BaCaSeS in R3m, at 300 K; ML-r²SCAN+rVV10; heat capacity weighted anharmonic linewidth percent of frequency: 1.62
nickel lutetium sulfide (NiLu₂S₄) in Cm, 300 K; ML-r2SCAN; heat capacity weighted anharmonic linewidth percent of frequency: 2.13